Estimates for ideal, clean interfaces

{"formula": "tetragonal BiOCl(001) covered by MAX-phase Ti2GaN(10-11)", "xc": "ML-estimated r2SCAN+rVV10", "remark": "this method failed a lab check: work of separation", "work of separation [J/m²]": 0.75}
{"formula": "cubic LaTe(100) covered by marcasite-type NiSb2(101)", "xc": "ML-estimated r2SCAN+rVV10", "work of separation [J/m²]": 1.42}
{"formula": "Pnma Ca2Ge(011) on R-3m RbTmO2(10-14)", "xc": "ML-estimated r2SCAN+rVV10", "work of separation [J/m²]": 1}
{"formula": "cubic VN(100) covered by pyrochlore Bi2Ir2O7(100)", "xc": "ML-estimated r2SCAN+rVV10", "work of separation [J/m²]": 1.49}
{"formula": "cubic MgPd(111) covered by bcc Ta(110)", "xc": "ML-estimated r2SCAN+rVV10", "work of separation [J/m²]": 3.41}
{"formula": "double perovskite Ca3WO6(10-1) covered by tetragonal Zr3Te(110)", "xc": "ML-estimated r2SCAN+rVV10", "remark": "this method failed a lab check: work of separation", "work of separation [J/m²]": 2.53}
{"formula": "hexagonal Ta4AlC3(0001) covered by cubic YIr2(110)", "xc": "ML-estimated r2SCAN+rVV10", "work of separation [J/m²]": 5.05}
{"formula": "cubic GaP(110) covered by rock-salt KH(100)", "xc": "ML-estimated r2SCAN+rVV10", "work of separation [J/m²]": 0.5}